| compound | symmetry | functional | remark | result |
|---|---|---|---|---|
| tetragonal Zr₅RuCu₄ | P4/mmm, #123 | ML-DFT-r2SCAN | - | estimated band gap 0.00 eV |
| amorphous Hf45La30Al25 oxide | - | ML-r2SCAN+rVV10 | a learned potential made the glass | density 7.09 g/cm³ |
| Si₀.₅₆₂₅Ge₀.₄₃₇₅/Si₀.₁₈₇₅Ge₀.₈₁₂₅ interface, (001) orientation, at the in-plane lattice constant of Si | - | ML-HSE06 with spin–orbit coupling | this method failed a lab check | hole barrier from the first layer into the second -0.40 eV |
| Hf2GeO6 | P21/c | ML-DFT-r2SCAN | - | static dielectric constant 17.1 |